Estimates for ideal, clean interfaces

tungsten diboride (0001) (P6₃/mmc) covered by iridium oxide (101) (P4₂/mnm)
functional: surrogate r2SCAN+rVV10
work of separation: 5.32 J/m²

thorium disulfide (100) (Pnma) covered by nickel monosilicide (111) (Pnma)
functional: surrogate r2SCAN+rVV10
remark: this method failed a lab check: work of separation
work of separation: 1.31 J/m²

lithium(110) deposited on disilicon dinitride oxide (110) (sinoite structure)
functional: surrogate r2SCAN+rVV10
remark: this method failed its lab check
work of separation: 2.36 J/m²

Pt₂Si₃(0001) (P6₃/mmc) covered by AuSn(101̄0) (P6₃/mmc)
functional: surrogate r2SCAN+rVV10
work of separation: 1.8 J/m²

P63/m Ti3Se4(10-10) on R-3m CuCrO2(01-12)
functional: surrogate r2SCAN+rVV10
remark: this method failed a lab check: work of separation
work of separation: 1.29 J/m²

molybdenum disulfide (0001) (P6₃/mmc) covered by gallium nitride (112̄0) (P6₃mc)
functional: surrogate r2SCAN+rVV10
work of separation: 0.33 J/m²

P63/mmc Sr(0001) on Pm-3m CsBr(110)
functional: surrogate r2SCAN+rVV10
remark: this method failed a lab check: work of separation
work of separation: 0.28 J/m²

arsenic telluride (001) (C2/m) covered by K₂MgH₄(001) (I4/mmm)
functional: surrogate r2SCAN+rVV10
work of separation: 0.26 J/m²

boron arsenide (110) (F4̄3m) covered by niobium phosphide (001) (I4₁md)
functional: surrogate r2SCAN+rVV10
remark: this method failed a lab check: work of separation
work of separation: 3.41 J/m²

holmium(101̄1) (P6₃/mmc) covered by tantalum hemicarbide (011̄1) (P3̄m1)
functional: surrogate r2SCAN+rVV10
work of separation: 3.09 J/m²

Ti₂AlC(0001) (P6₃/mmc) covered by hafnium diboride (101̄1) (P6/mmm)
functional: surrogate r2SCAN+rVV10
work of separation: 4.21 J/m²

Pd(111) on Nb2C(01−11) (anti-CdI2 structure)
functional: surrogate r2SCAN+rVV10
remark: this method has passed no lab check, and failed one on pairs that react
work of separation: 4.26 J/m²

P-3m1 CaMg2As2(0001) on Fm-3m SnTe(100)
functional: surrogate r2SCAN+rVV10
work of separation: 0.57 J/m²

tungsten(110) (Pm3̄n) covered by ThNi₂(0001) (P6/mmm)
functional: surrogate r2SCAN+rVV10
work of separation: 5.19 J/m²

P21/m ZrTe3(001) on I-42m Ag2ZnSnS4(001)
functional: surrogate r2SCAN+rVV10
remark: this method failed a lab check: work of separation
work of separation: 0.46 J/m²

yttrium platinum antimonide (110) (F4̄3m) covered by calcium hydride (100) (Pnma)
functional: surrogate r2SCAN+rVV10
work of separation: 1.18 J/m²

dysprosium oxytelluride (101) (I4/mmm) covered by zinc sulfide (101̄0) (P6₃mc) [4H polytype]
functional: surrogate r2SCAN+rVV10
work of separation: 0.91 J/m²

molybdenum ditelluride (001) (P2₁/m) covered by YCu₅(101̄0) (P6/mmm)
functional: surrogate r2SCAN+rVV10
work of separation: 1.48 J/m²

argon(111) (Fm3̄m) covered by InGaSb₂(100) (P4̄m2) [zincblende (110)]
functional: surrogate r2SCAN+rVV10
work of separation: 0.13 J/m²

LaRh₂(111) (Fd3̄m) covered by diyttrium carbide (0001) (R3̄m)
functional: surrogate r2SCAN+rVV10
work of separation: 2 J/m²

Pt₂Ge₃(100) (Pnma) covered by lead(100) (Fm3̄m)
functional: surrogate r2SCAN+rVV10
work of separation: 1.72 J/m²

lead sulfide (100) (Fm3̄m) covered by chromium monoboride (111) (Cmcm)
functional: surrogate r2SCAN+rVV10
remark: this method failed a lab check: work of separation
work of separation: 1.53 J/m²

strontium hydride bromide (001) (P4/nmm) covered by lanthanum oxybromide (001) (P4/nmm)
functional: surrogate r2SCAN+rVV10
work of separation: 0.51 J/m²

strontium tungstate (101) (I4₁/a) covered by iron platinum (101) (P4/mmm)
functional: surrogate r2SCAN+rVV10
remark: this method failed a lab check: work of separation
work of separation: 0.51 J/m²